Estimates, from a fitted model

Table. ML-estimated atomic volume [Å³].
intermetallic DyZnAl, 20.5
HBi0.15B0.85O2, 9.81
barium terbium manganese oxide (BaTbMn2O6), 11.65
Ba2YPO6, 13.97
terbium gallium oxide (TbGaO3), 11.34
KSn4O2N2H3Se, 18.99
V10As6P, 14.43
C9SeBrNF5, 14.42
O2Ga, 10.30
YAlS2O (space group P4/nmm), 16.79
Na5SIO2, 21.3
N4CI6, 30.1
Mg2Hg2H2S2O11, 11.62
intermetallic CoSnGd, 20.6
rubidium gadolinium iodide (Rb3Gd2I9), 44.5
Cs2Zr3OF12, 15.65